Estimates, from a fitted model

Columns: ML-estimated direct band gap [eV]; ML-estimated Debye characteristic temperature [kelvins]
ZnAl1.26Ga0.74O4 (Fd-3m) is 6.00 665
tetragonal SbGa(RbS2)2 (I-42d, #122) is 3.08 179
ErMn3H6 is 1.69 451
K3HSe is 4.04 236
Mg0.97Cr0.03WO4 is 4.01 462
Bi1.96Fe0.04O3 is 2.83 231
Cu2Ge3Se4 is 1.13 236
Ba9K3P3S17Se is 3.18 212
Sn0.81Ge0.19S is 1.37 223
Cs3Zr5S11Cu3 is 1.34 254
H9C9ClO5 is 5.02 312
NbAg3Se4 is 2.43 159
Ca2BiTaO6 is 3.85 396